crystal  space group  case  functional  formation energy [eV]
orthorhombic Pr$_6$N$_3$S$_4$Cl  Pnma, No. 62  neutral Pr vacancy defect (VPr), at the Pr-rich extreme  ML-r2SCAN+rVV10  6.77
monoclinic Ga$_2$Rh$_2$Ba  P2$_1$/c, No. 14  neutral Rh vacancy defect (VRh), at the Rh-rich extreme  ML-r²SCAN  1.66